At the ML-r²SCAN level, the Cl impurity in Pd at T = 900 K shows a GB segregation free energy of -0.8 eV.
According to ML-r²SCAN, the Li impurity in Al at T = 800 K has a GB segregation free energy of -0.2 eV.
At the ML-r²SCAN level, the I impurity in Rh at T = 850 K shows a GB segregation free energy of -1.3 eV.
According to ML-r²SCAN, the Pt impurity in Ir at T = 600 K has a GB segregation free energy of -0.3 eV.
According to ML-r²SCAN, Tc in Ni at 600 K has a GB segregation free energy of -0.2 eV.
According to ML-r²SCAN, the Sb impurity in Ni at T = 450 K has a GB segregation free energy of -0.8 eV.
At the ML-r²SCAN level, the Cr impurity in Mo at T = 650 K shows a GB segregation free energy of -0.4 eV.
At the ML-r²SCAN level, the I impurity in Cu at T = 400 K shows a GB segregation free energy of -1.3 eV.
At the ML-r²SCAN level, the Br impurity in Al at T = 500 K shows a GB segregation free energy of -1.6 eV.
At the ML-r²SCAN level, Tl in Cu at 500 K shows a GB segregation free energy of -0.8 eV.
According to ML-r²SCAN, the F impurity in Ir at T = 450 K has a GB segregation free energy of -1.6 eV.
According to ML-r²SCAN, Os in Mo at 750 K has a GB segregation free energy of -0.9 eV.
At the ML-r²SCAN level, the Sb impurity in Cu at T = 450 K shows a GB segregation free energy of -0.7 eV.
According to ML-r²SCAN, the Rh impurity in Ni at T = 500 K has a GB segregation free energy of -0.3 eV.
At the ML-r²SCAN level, the Ti impurity in HCP Co at T = 550 K shows a GB segregation free energy of -0.3 eV.
At the ML-r²SCAN level, Mg in Ni at 500 K shows a GB segregation free energy of -0.6 eV.
According to ML-r²SCAN, the H impurity in Ag at T = 800 K has a GB segregation free energy of 0.0 eV.
According to ML-r²SCAN, the Be impurity in Cu at T = 700 K has a GB segregation free energy of -0.4 eV.
At the ML-r²SCAN level, the Ru impurity in Al at T = 400 K shows a GB segregation free energy of -0.5 eV.
At the ML-r²SCAN level, Ca in Co at 800 K shows a GB segregation free energy of -1.5 eV.
According to ML-r²SCAN, Rh in Cu at 850 K has a GB segregation free energy of -0.1 eV.
At the ML-r²SCAN level, the Y impurity in Ag at T = 700 K shows a GB segregation free energy of -0.4 eV.
According to ML-r²SCAN, V in Ti at 650 K has a GB segregation free energy of -0.2 eV.
According to ML-r²SCAN, Br in Cu at 900 K has a GB segregation free energy of -1.1 eV.